Machine-learning estimates, not calculations

When F on O's site next to interstitial C in HfO2 (Pca21) is calculated with ML-HSE06 hybrid DFT, the pairing energy for F$_{\mathrm{O}}^{•}$ + C$_{\mathrm{i}}$′′ → (F$_{\mathrm{O}}$-C$_{\mathrm{i}}$)′ (positive if bound) is 0.81 eV.